Estimated by a model fitted to DFT

Crystal	Functional	Remark	Work of separation [J m⁻²]
Cmcm HfSi2(010) on P63/mmc NiAs(10-10)	surrogate r2SCAN+rVV10	-	2.7
orthorhombic copper germanium telluride (121)/orthorhombic disilicon dinitride oxide (100) stack	surrogate r2SCAN+rVV10	this method failed a lab check: work of separation	1.96
tetragonal pentaniobium trisilicide (101)/hexagonal gallium nitride (112̄0) stack	surrogate r2SCAN+rVV10	this method failed a lab check: work of separation	2.83
orthorhombic copper germanide (100)/MgCu2-type HfMo₂(110) stack	surrogate r2SCAN+rVV10	-	3.9
hexagonal Hf₅Si₃(0001)/B1 neodymium monosulfide (100) stack	surrogate r2SCAN+rVV10	-	1.88
γ-Ni(111)/trigonal platinum diselenide (0001) stack	surrogate r2SCAN+rVV10	-	1.92
P21/m TaSe3(10-1) on R-3m BaSiF6(11-20)	surrogate r2SCAN+rVV10	this method failed a lab check: work of separation	0.18
ruthenium aluminide (110)/tantalum nitride (101̄0) (tungsten carbide type)	surrogate r2SCAN+rVV10	this method has passed no lab check, and failed one on pairs that react	2.86